Surrogate-model predictions

cerium(111)/zinc oxide (11$\bar{2}$0) interface | ML-predicted r²SCAN+rVV10 (remark: this method failed a lab check: a work of adhesion's change between two substrates) | interface separation energy 2.37 J/m²
Pm-3m MgAg(110) on P21/m ZrTe3(001) | ML-predicted r²SCAN+rVV10 | work of separation per unit area 0.96 J/m²
A15 Nb$_{3}$Au(110) grown on cubic indium antimonide (110) | ML-predicted r²SCAN+rVV10 (remark: this method failed a lab check: work of separation) | work of separation per unit area 2.49 J/m²
cubic calcium fluoride (110) grown on rhombohedral antimony triiodide (01$\bar{1}$2) | ML-predicted r²SCAN+rVV10 | work of separation per unit area 0.26 J/m²
C2/m Pt3Si(10-1) on P6/mmm ThNi2(10-11) | ML-predicted r²SCAN+rVV10 | work of separation per unit area 3.97 J/m²
L21 Co$_{2}$MnAl(100) grown on tetragonal dizirconium silicide (001) | ML-predicted r²SCAN+rVV10 | work of separation per unit area 4.32 J/m²
cubic calcium selenide (100) grown on zinc-blende beryllium telluride (110) | ML-predicted r²SCAN+rVV10 | work of separation per unit area 0.23 J/m²
hexagonal beryllium oxide (10$\bar{1}$0) grown on orthorhombic potassium cuprate(III) (010) | ML-predicted r²SCAN+rVV10 | work of separation per unit area 0.37 J/m²
C49 zirconium disilicide (021) grown on orthorhombic scandium monosilicide (010) | ML-predicted r²SCAN+rVV10 | work of separation per unit area 2.25 J/m²
orthorhombic Nb$_{5}$B$_{6}$(010) grown on body-centered tetragonal indium(110) | ML-predicted r²SCAN+rVV10 | work of separation per unit area 3.18 J/m²
cerium(001)/corundum-type indium oxide (11$\bar{2}$0) interface | ML-predicted r²SCAN+rVV10 (remark: this method failed a lab check: a work of adhesion's change between two substrates) | interface separation energy 3.78 J/m²
P6/mmm VB2(10-12) on Pmmn Ag3Sn(001) | ML-predicted r²SCAN+rVV10 | work of separation per unit area 2.44 J/m²
Pnma Ni2Si(001) on Imma BaAg2(112) | ML-predicted r²SCAN+rVV10 | work of separation per unit area 2.24 J/m²
titanium disilicide (010) [Fddd] grown on orthorhombic lead(II) oxide (100) | ML-predicted r²SCAN+rVV10 (remark: this method failed a lab check: work of separation) | work of separation per unit area 0.52 J/m²
CuPd(110)/B-ended rhenium diboride (0001) interface | ML-predicted r²SCAN+rVV10 (remark: this method has passed no lab check, and failed one on pairs that react) | interface separation energy 2.99 J/m²
trigonal SrMg$_{2}$As$_{2}$(0001) grown on 4H-CdBr$_{2}$(0001) [4H polytype] | ML-predicted r²SCAN+rVV10 | work of separation per unit area 0.24 J/m²
orthorhombic yttrium monosilicide (001) grown on C15 YRh$_{2}$(100) | ML-predicted r²SCAN+rVV10 | work of separation per unit area 2.97 J/m²
hexagonal ruthenium(10$\bar{1}$0) grown on tetragonal silver gallium selenide (110) | ML-predicted r²SCAN+rVV10 (remark: this method failed a lab check: work of separation) | work of separation per unit area 2.47 J/m²
monoclinic gallium oxide (100) grown on half-Heusler niobium iron antimonide (100) | ML-predicted r²SCAN+rVV10 | work of separation per unit area 1.05 J/m²
F-43m BP(100) on R-3m AgInO2(01-12) | ML-predicted r²SCAN+rVV10 | work of separation per unit area 2.01 J/m²
Pm-3m BaZrO3(100) on I-42d MgSiAs2(101) | ML-predicted r²SCAN+rVV10 | work of separation per unit area 1.02 J/m²
cubic TiRu(111) grown on orthorhombic copper cadmium germanium sulfide (010) | ML-predicted r²SCAN+rVV10 (remark: this method failed a lab check: work of separation) | work of separation per unit area 2.36 J/m²
orthorhombic germanium selenide (100) grown on hexagonal zinc sulfide (0001)A | ML-predicted r²SCAN+rVV10 | work of separation per unit area 0.28 J/m²
pyrite-type copper disulfide (100) grown on tetragonal PdHg(101) | ML-predicted r²SCAN+rVV10 | work of separation per unit area 1.06 J/m²